Machine-learning estimates, not calculations

compound & theory & remark & work of separation [J/m²] \\
\hline
fcc Pd (100)/D03 Fe3Al (100) & estimated r2SCAN+rVV10 & - & 4.34 \\
Pnma Nb2C(100) on Cmcm BaCu4S3(010) & estimated r2SCAN+rVV10 & this method failed a lab check: work of separation & 2.06 \\
Pm-3m LaMg(110) on P63/mmc Ta2GaC(0001) & estimated r2SCAN+rVV10 & - & 3.07 \\
orthorhombic PdGe (101)/tetragonal BaMoO4 (101) & estimated r2SCAN+rVV10 & this method failed a lab check: work of separation & 0.5 \\
P63/mmc Ru2B3(10-11) on I-42d MgGeAs2(001) & estimated r2SCAN+rVV10 & this method failed a lab check: work of separation & 2.26 \\
Mo (110) on top of VN (110) (rock salt structure) & estimated r2SCAN+rVV10 & this method has passed no lab check, and failed one on pairs that react & 4.35 \\
bcc Li (100)/palmierite-type Ba3V2O8 (0001) & estimated r2SCAN+rVV10 & this method failed a lab check: work of separation & 0.9 \\
Immm K2PtS2(001) on R-3m Sr3P2O8(0001) & estimated r2SCAN+rVV10 & - & 0.57 \\
spinel ZnCr2O4 (100)/rhombohedral KSmS2 (10-14) & estimated r2SCAN+rVV10 & - & 1.3 \\
In (101) on top of Ta2B (101) (CuAl2 structure) & estimated r2SCAN+rVV10 & this method has passed no lab check, and failed one on pairs that react & 2.77 \\
fluorite-type NiSi2 (111)/rock-salt KH (100) & estimated r2SCAN+rVV10 & this method failed a lab check: work of separation & 0.49 \\
cubic YPt3 (100)/hexagonal Zr (0001) & estimated r2SCAN+rVV10 & - & 5.73 \\
P-3m1 La2O2S(0001) on I-42d SiO2(110) & estimated r2SCAN+rVV10 & - & 2.55 \\
Cr (110) on top of ZrN (001) (rock salt structure) & estimated r2SCAN+rVV10 & this method has passed no lab check, and failed one on pairs that react & 2.63 \\
delafossite PtCoO2 (0001)/orthorhombic Cu2GeTe3 (101) & estimated r2SCAN+rVV10 & - & 3.16 \\
P42/mnm RuO2(110) on Pm-3m MgAu(110) & estimated r2SCAN+rVV10 & - & 2.44 \\